Estimates from a network trained on simulations (not calculations):

We ran ML-r2SCAN on a-Ti0.53Hf0.39Al0.08O1.96 (remark: a learned potential made the glass) and found that its DC dielectric constant is 23.

When Yb2SnNbO6 in C2/m is calculated with ML-r2SCAN, the compression modulus is 156 GPa.